Machine-learning estimates, not calculations

estimated HSE06 predicts that a nearest-neighbor pair of substitutional antimony on the gallium sublattice and calcium substituting for gallium in β-Ga2O3 has a defect-pair binding energy for Ca_Ga(-1) + Sb_Ga(+2) → Ca_Ga–Sb_Ga(+1) of 0.91 eV. ML-HSE06 gives a vacancy left by a missing Zr atom and a single Na atom replacing Zr side by side in monoclinic ZrO2 a fixed-charge binding energy (q = -5) of 0.13 eV. ML-estimated HSE06 predicts that P in interstitial configuration with charge +1 in wurtzite AlN has a migration energy of 1.21 eV. ML-HSE06 gives a Si_O substitution paired with a Cu atom at an interstitial site in ferroelectric orthorhombic HfO2 an energy lowering upon pairing, Si_O(+4) + Cu_i(+1) → Si_O–Cu_i(+5) of 0.22 eV.